Estimated by a model fitted to DFT

| Compound | Theory | Remark | Result |
|---|---|---|---|
| Re (10-10) (P63/mmc) on top of Sr2Ge (001) (Pnma) | surrogate r2SCAN+rVV10 | this method failed a lab check: work of separation | ideal work of separation (W_sep) 2.27 J m⁻² |
| Ti2GaN (0001) (P63/mmc) on top of Ga2O3 (01-12) (R-3c) | surrogate r2SCAN+rVV10 | this method failed a lab check: work of separation | ideal work of separation (W_sep) 4.22 J m⁻² |
| B-terminated aluminium diboride-type MgB2 (0001)/AgMg (110) interface | surrogate r2SCAN+rVV10 | this method has passed no lab check, and failed one on pairs that react | separation work 3.33 J m⁻² |
| Im-3m Nb(110) on I-43m Pd16S7(110) | surrogate r2SCAN+rVV10 | - | ideal work of separation (W_sep) 4.16 J m⁻² |
| MgAg (110) (Pm-3m) on top of CuAl2 (110) (I4/mcm) | surrogate r2SCAN+rVV10 | - | ideal work of separation (W_sep) 1.98 J m⁻² |
| TaNi2 (001) (I4/mmm) on top of Ta2C (10-10) (P-3m1) | surrogate r2SCAN+rVV10 | - | ideal work of separation (W_sep) 6 J m⁻² |
| Pna21 CdP2(100) on R-3 ZnSnF6(01-12) | surrogate r2SCAN+rVV10 | - | ideal work of separation (W_sep) 0.66 J m⁻² |
| YNiBi (110) (F-43m) on top of ZrS3 (001) (P21/m) | surrogate r2SCAN+rVV10 | - | ideal work of separation (W_sep) 1.1 J m⁻² |
| P4/mmm MnGa(001) on Cmcm DyCl3(001) | surrogate r2SCAN+rVV10 | this method failed a lab check: work of separation | ideal work of separation (W_sep) 0.78 J m⁻² |
| Ca-terminated orthorhombic perovskite-type CaSnO3 (010)/La (001) interface | surrogate r2SCAN+rVV10 | this method failed a lab check: a work of adhesion's change between two substrates | separation work 1.32 J m⁻² |
| Cu(001) on Ti-ended CaTiO3(010) (orthorhombic perovskite structure) | surrogate r2SCAN+rVV10 | this method failed a lab check: a work of adhesion's change between two substrates | separation work 1.18 J m⁻² |
| NaYS2 (0001) (R-3m) on top of BaCu4S3 (010) (Cmcm) | surrogate r2SCAN+rVV10 | - | ideal work of separation (W_sep) 1.08 J m⁻² |
| Fe (100) (Im-3m) on top of IrO2 (110) (P42/mnm) | surrogate r2SCAN+rVV10 | - | ideal work of separation (W_sep) 3.38 J m⁻² |
| VP (10-10) (P63/mmc) on top of SrMg (110) (Pm-3m) | surrogate r2SCAN+rVV10 | - | ideal work of separation (W_sep) 1.94 J m⁻² |
| MgI2 (0001) (P-3m1) on top of CaGe2O5 (10-1) (P-1) | surrogate r2SCAN+rVV10 | - | ideal work of separation (W_sep) 0.33 J m⁻² |
| La (100) (Fm-3m) on top of Ru (10-10) (P63/mmc) | surrogate r2SCAN+rVV10 | - | ideal work of separation (W_sep) 3.98 J m⁻² |
| CaIn2P2 (10-10) (P63/mmc) on top of CuI (110) (F-43m) | surrogate r2SCAN+rVV10 | - | ideal work of separation (W_sep) 0.4 J m⁻² |
| Im-3m V(110) on Pnma CaTiO3(010) | surrogate r2SCAN+rVV10 | this method failed a lab check: work of separation | ideal work of separation (W_sep) 2.99 J m⁻² |
| AuSn (0001) (P63/mmc) on top of CaMoO4 (001) (I41/a) | surrogate r2SCAN+rVV10 | this method failed a lab check: work of separation | ideal work of separation (W_sep) 0.43 J m⁻² |
| Ag2F (10-10) (P-3m1) on top of BeTe (100) (F-43m) | surrogate r2SCAN+rVV10 | this method failed a lab check: work of separation | ideal work of separation (W_sep) 2.38 J m⁻² |
| ZrTe (11-20) (P-6m2) on top of BAs (111)A (F-43m) | surrogate r2SCAN+rVV10 | this method failed a lab check: work of separation | ideal work of separation (W_sep) 1.64 J m⁻² |
| PdAs2 (111) (Pa-3) on top of Hf (0001) (P63/mmc) | surrogate r2SCAN+rVV10 | - | ideal work of separation (W_sep) 3.87 J m⁻² |
| TiAl3 (112) (I4/mmm) on top of TiRe (110) (Pm-3m) | surrogate r2SCAN+rVV10 | - | ideal work of separation (W_sep) 4.78 J m⁻² |
| SrZrO3 (101) (Pnma) on top of Ba2ZnN2 (001) (I4/mmm) | surrogate r2SCAN+rVV10 | - | ideal work of separation (W_sep) 2.8 J m⁻² |
| Cmcm CaAg(010) on Fm-3m Co2FeAl(110) | surrogate r2SCAN+rVV10 | - | ideal work of separation (W_sep) 2.23 J m⁻² |
| ZrPtGe (100) (Pnma) on top of Cu3VSe4 (100) (P-43m) | surrogate r2SCAN+rVV10 | this method failed a lab check: work of separation | ideal work of separation (W_sep) 2.56 J m⁻² |
| BaNbO3 (111) (Pm-3m) on top of ScAl3 (110) (Pm-3m) | surrogate r2SCAN+rVV10 | - | ideal work of separation (W_sep) 2.2 J m⁻² |
| NbIr3 (100) (Pm-3m) on top of Lu2WO6 (001) (P2/c) | surrogate r2SCAN+rVV10 | this method failed a lab check: work of separation | ideal work of separation (W_sep) 2.96 J m⁻² |
| IrGe (001) (Pnma) on top of BaPd (111) (Cmcm) | surrogate r2SCAN+rVV10 | - | ideal work of separation (W_sep) 1.97 J m⁻² |
| Ti2InN (10-10) (P63/mmc) on top of In (101) (I4/mmm) | surrogate r2SCAN+rVV10 | - | ideal work of separation (W_sep) 1.37 J m⁻² |
| ZnSnP2 (110) (I-42d) on top of ScN (100) (Fm-3m) | surrogate r2SCAN+rVV10 | - | ideal work of separation (W_sep) 0.69 J m⁻² |
| BaWO4 (101) (I41/a) on top of WSe2 (0001) (P63/mmc) | surrogate r2SCAN+rVV10 | - | ideal work of separation (W_sep) 0.29 J m⁻² |